Estimates, from a fitted model

For each compound: ML-estimated band gap [eV]; ML-estimated volume per atom [Å³ per atom]; ML-estimated formation enthalpy [eV per atom]; ML-estimated Debye temperature [K]; ML-estimated coefficient of thermal conductivity [W/(m K)]
SbPSe is 1.2, 25.4, -0.14, 211, 1.89
BiHgI3O2 is 1.8, 28.3, -0.68, 118, 0.54
GaCu0.39Ag0.61Se2 is 1.7, 23.4, -0.54, 222, 1.26
TbI2.97Br0.03O9 (No. 14) is 4.1, 15.43, -1.0, 246, 1.19
Gd2BaAs4 is 0.63, 26.1, -1.3, 241, 1.12
AgCd2SbSe4 is 1.2, 25.3, -0.41, 179, 0.429
Co0.95Cu0.05Ga2O4 is 3.3, 10.42, -2.0, 545, 6.6
PdSr3S5 (No. 140) is 1.5, 23.8, -1.7, 281, 1.46
SeF4 (No. 19) is 5.9, 15.61, -1.7, 186, 1.28
ZnCa2P2 is 1.8, 22.4, -1.1, 401, 3.09
Y0.4Dy0.6Cu3O3 is 2.3, 13.09, -1.8, 306, 1.34
Lu0.7Dy0.3VO4 is 3.6, 13.10, -3.1, 406, 6.3
MnYb2O4 is 3.5, 13.37, -3.2, 373, 4.38
Mg2SiSe4 is 3.0, 23.2, -1.1, 283, 1.66
Hf6Na7F31 is 9.5, 13.65, -3.8, 295, 2.23
GaLaBaS4 is 3.3, 25.7, -2.0, 248, 1.10
Pr0.8Al0.2ScO3 is 5.6, 12.44, -3.9, 550, 2.81
RbFe2Sb2 is 0.34, 25.4, -0.21, 196, 2.24
RbNb3Se2O12 is 3.5, 15.04, -2.2, 332, 1.63
CdHg4Te4Se is 0.21, 32.6, -0.23, 141, 0.64
NaCs3MgSi2Se6 is 2.9, 31.5, -1.2, 161, 0.464
Rb0.9K0.1NbSe2O7 is 4.0, 16.19, -1.8, 285, 1.33
Ca3Cu2Br2S4 is 2.0, 22.1, -1.6, 259, 1.43
Al0.77Ga0.23P is 2.4, 20.4, -0.73, 500, 26.9
Cr2K2Se2O11 is 1.8, 14.51, -1.6, 344, 2.51
Zn0.51Hg0.49Se is 0.8, 25.4, -0.53, 190, 1.20
GaP3O9 is 7.3, 13.34, -2.4, 442, 3.21
AgAl0.11In0.89Te2 is 1.1, 32.4, -0.31, 159, 1.09
NbTbN3 is 1.4, 12.16, -1.4, 484, 5.5
PrSI is 3.0, 31.6, -2.1, 186, 0.91
Ca4Ba3Ge7O21 is 4.8, 14.39, -2.6, 404, 2.34
HgYNaSe3 is 2.3, 25.9, -1.3, 181, 0.77